Surrogate-model predictions

surrogate r²SCAN+rVV10 predicts that orthorhombic Cu₃Sn(021)/orthorhombic Ru₂Si(001) has a work of separation per unit area of 3.09 J m-2.
surrogate r²SCAN+rVV10 gives Zr(0001) on Mo-ended SrMoO3(001) (cubic perovskite structure) (remark: this method has passed no lab check, and failed one on pairs that react) an interface separation energy of 3.74 J m-2.